ML-r²SCAN+rVV10 with HSE06 band edges gives a selenium interstitial in monoclinic Zn2CdSe3 [Cc, #9] (remark: further charges may be stable) a transition level ε(1+/0) measured from the VBM of 0.39 eV.

ML-DFT (r2SCAN) predicts that orthorhombic Ca6GaSi4Pd4 [Immm, #71] has a plasma frequency ωp of 2.89 eV.

ML-DFT (r2SCAN) gives a-Ti33W67 (remark: a learned potential made the glass; the modulus is about 15% above a fully relaxed glass's) a Young modulus of 166 GPa.

ML-r²SCAN+rVV10 gives monolayer SnSe2 on Ir(100) an unrelaxed work of adhesion of 4.84 J/m².